Learned estimates of DFT results for materials that may not exist (not first-principles results)

Q: What does ML-r²SCAN+rVV10 give for NaRbFrSb (P3̄m1, #164)?
A: The specific heat at constant volume at 298 K is 0.224 J/(g K).

Task: estimate the ML-r²SCAN+rVV10 result for SnAg₂BaTeO₃ (P1, #1).
Answer: specific heat at constant volume at 298 K 0.272 J/(g K)

Task: estimate the ML-DFT-r2SCAN result for Ni₂SiSe₄ (Pnma, #62).
Answer: specific heat at constant volume at 298 K 0.348 J/(g K)

Task: estimate the ML-r²SCAN+rVV10 result for Cu₂GeS₂Se (Cmc2₁, #36).
Answer: specific heat at constant volume at 298 K 0.400 J/(g K)